Surrogate-model predictions

According to surrogate HSE06, C at an O site next to N in place of one O atom in cubic Y2O3 (space group Ia-3) (remark: shallow levels aren't counted) has a +3/+1 thermodynamic level (from VBM) of 3.21 eV. According to ML-estimated HSE06, a nearest-neighbor pair of a carbon atom at an interstitial site and a sulfur atom occupying a phosphorus site in zinc-blende InP has an energy released by the reaction S_P(+1) + C_i(0) → S_P–C_i(+1) of 0.27 eV. According to ML-estimated HSE06, Te substituting for O adjacent to Lu occupying one Be site in wurtzite BeO (space group P63mc) has a complex binding energy, Lu_Be(+1) + Te_O(+2) → Lu_Be–Te_O(+3) of 0.08 eV. According to ML-predicted HSE06, substitutional Sr on the Ga sublattice next to interstitial F in α-GaN (remark: shallow levels aren't counted) has a ε(+1/0) referenced to the valence band edge of 0.37 eV. At the ML-HSE06 level, a S_O substitution beside fluorine replacing an oxygen atom in θ-Al2O3 shows a binding energy at E_F = mid-gap of 0.27 eV. According to ML-estimated HSE06, an extra, interstitial F atom beside K replacing a Mo atom in molybdenite (MoS2) (space group P63/mmc) has a neutral binding energy of 1.47 eV. According to ML-predicted HSE06, an extra H atom between lattice sites directly beside the Na_i defect in zinc-blende GaAs has an association energy for H_i(+1) + Na_i(+1) → H_i–Na_i(+2) of -0.22 eV. At the ML-predicted HSE06 level, Be on Zn's site next to P on Se's site in zinc-blende ZnSe (space group F-43m) (remark: shallow levels aren't counted) shows a (+1/-1) level measured from the valence band maximum of 0.33 eV. At the ML-predicted HSE06 level, P on Mg's site next to interstitial Li in rock-salt MgO shows a binding energy for P_Mg(-2) + Li_i(+1) + e⁻ → P_Mg–Li_i(-2) of 2.08 eV. At the ML-estimated HSE06 level, F substituting for O next to Ge at a Sc site in C-type Sc2O3 (remark: shallow levels aren't counted) shows a position of the +2/0 level above the VBM of 3.61 eV. According to ML-HSE06, a Te_N substitution beside C on the Si site in β-Si3N4 has a binding energy (positive if they attract) (between neutral defects) of 3.67 eV. According to surrogate HSE06, the nearest-neighbour configuration of Cl at an interstitial site and a single Pd atom replacing Si in silicon has a binding energy, neutral complex from neutral partners of 1.47 eV. According to ML-estimated HSE06, a nearest-neighbor pair of a V_N vacancy and rhenium at an aluminum site in wurtzite AlN (space group P63mc) (remark: shallow levels aren't counted) has a transition level below conduction band (+3/+2) of 4.45 eV. According to ML-predicted r2SCAN, Ga on the As site paired with a As vacancy in the +3 charge state in AlAs (space group F-43m) (zinc-blende) has a kinetic barrier to long-range diffusion of 2.22 eV. At the ML-estimated HSE06 level, substitutional La on the Hf site next to a vacant Hf site in ferroelectric orthorhombic HfO2 shows a binding energy (positive if they attract) (between neutral defects) of 1.28 eV. According to surrogate HSE06, Li on In's site next to N on As's site in In0.5Ga0.5As, with In and Ga in alternate (001) planes (the real alloy is mostly random) has an association energy for Li_In(-1) + N_As(0) → Li_In–N_As(-1) of 0.35 eV.